Machine-learning estimates for known or invented materials (not simulated directly).

1. 1L PtS2/IrTe2: ML-r²SCAN+rVV10 work of adhesion W_adh for rigid separation 0.33 J m-2